Surrogate-model predictions

| Formula | Case | Functional | Result |
|---|---|---|---|
| zinc-blende InP | Ga_P-V_P complex | ML-estimated HSE06 | equilibrium binding energy at the valence band's top -0.19 eV |
| bulk 2H-WS2 | nearest-neighbor pair of a Hf atom occupying a W site and Ga in place of one W atom | ML-HSE06 | pair binding energy for a Fermi level at mid-gap -0.44 eV |